Approximate values from a learned model for possibly hypothetical materials (not simulated directly).

With ML-RPBE, we obtain for orthorhombic C2CoLu (111) in Amm2, no. 38 a C adsorption energy (RPBE) of 2.30 eV.
With ML-RPBE, we obtain for monoclinic CuLa6RuSn (201) in C2/m, no. 12 a H adsorption energy (RPBE) of -0.72 eV.
Calculations on triclinic DyIn5Si5Tb (342) in P1, no. 1 with ML-DFT (r2SCAN) yield a ΔE_H* (r2SCAN) of -0.28 eV.
With ML-DFT (r2SCAN), we obtain for the (001) surface of SrRh2Ge2 in I4/mmm a ΔE_H* (r2SCAN) of 0.01 eV.
Calculations on the (11-20) surface of Ho2ScCoGeAu in P3m1 with ML-RPBE yield a H adsorption energy (RPBE) of -0.82 eV.
With ML-RPBE, we obtain for monoclinic AcSi27Tl3 (001) in P2_1/c, no. 14 an O adsorption energy (RPBE) of -0.47 eV.
With ML-DFT (r2SCAN), we obtain for monoclinic Fe4PSi2Zr4 (201) in C2/m, no. 12 a ΔE_O* (r2SCAN) of -2.70 eV.
With an ML model of the study of adsorption in HSE06 (starting from r2SCAN's structures), we obtain for tetragonal Bi3Pd12Sn (114) in P4/mmm, no. 123 a HSE06 ΔE_ads(O) of 1.43 eV.
With an ML model of the study of adsorption in HSE06+D4 (starting from r2SCAN's structures), we obtain for orthorhombic Ca3Co4Sr (100) in Pmm2, no. 25 a HSE06+D4 adsorption energy of hydrogen of -0.78 eV.
With an ML model of the study of adsorption in HSE06+D4 (starting from r2SCAN's structures), we obtain for orthorhombic Al2EuS4 (011) in Fddd, no. 70 a HSE06+D4 adsorption energy of sulfur of -0.28 eV.
With an ML model of the study of adsorption in HSE06+D4 (starting from r2SCAN's structures), we obtain for hexagonal AlMnS7Sm3 (10-11) in P6_3, no. 173 a ΔE_ads(CO) at the HSE06-D4 level of -0.67 eV.
With ML-DFT (r2SCAN), we obtain for the (301) surface of UPt4Ge12 in Im-3 a ΔE_H* (r2SCAN) of -0.19 eV.